Machine-learning estimates, not calculations

## 4H-SiC (P63mc, #186), Sc_Si-Sb_C pair
estimated HSE06 results
remark: shallow levels aren't counted
(1+/0) charge transition level below the CBM: 2.35 eV

## BN (F-43m), Cl on N's site next to Ge on B's site
surrogate HSE06 results
remark: shallow levels aren't counted
(3+/1+) charge transition level below the CBM: 2.78 eV

## α-quartz SiO2 (P3221, #154), Sb_Si-K_Si pair
surrogate HSE06 results
remark: shallow levels aren't counted
(1-/2-) charge transition level below the CBM: 4.65 eV

## bixbyite In2O3, O_i-F_O pair
ML-estimated HSE06 results
remark: shallow levels aren't counted
(1+/1-) charge transition level below the CBM: 0.97 eV

## α-Al2O3 (R-3c, #167), Vac_Al-C_O pair
ML-estimated HSE06 results
remark: shallow levels aren't counted
(5+/3+) charge transition level below the CBM: 6.99 eV

## InGaZnO4 (P2/m), K on Zn's site next to a vacancy of O, an ordered alloy
estimated HSE06 results
remark: shallow levels aren't counted
(2+/1+) charge transition level below the CBM: 2.82 eV

## m-HfO2, Vac_Hf-Br_O pair
estimated HSE06 results
remark: shallow levels aren't counted
(1-/3-) charge transition level below the CBM: 3.27 eV